Estimates for ideal, clean interfaces

ML-predicted r2SCAN+rVV10 gives a hexagonal Hf5Ge3(10-10)/orthorhombic CaTiO3(001) stack (remark: this method failed a lab check: work of separation) a work of separation of 2.63 J/m². ML-predicted r2SCAN+rVV10 predicts that a tetragonal Pt3Ge(101)/orthorhombic SrCaSi(001) stack (remark: this method failed a lab check: work of separation) has a work of separation of 2.68 J/m². ML-predicted r2SCAN+rVV10 predicts that Ag(111) on Ta-ended Ta2AlC(0001) (211 MAX structure) (remark: this method has passed no lab check, and failed one on pairs that react) has a work of separation of 3.14 J/m². ML-predicted r2SCAN+rVV10 gives Sr(111) on ReB2(10−10) (rhenium diboride structure) (remark: this method has passed no lab check, and failed one on pairs that react) a work of separation of 2.54 J/m².